Estimated by a model fitted to DFT

When Se migration by the vacancy mechanism in HfO2 [Pca21] (polar orthorhombic, on O's site, paired with a vacancy of O, charge 0) is calculated with surrogate r²SCAN, the migration barrier is 2.99 eV.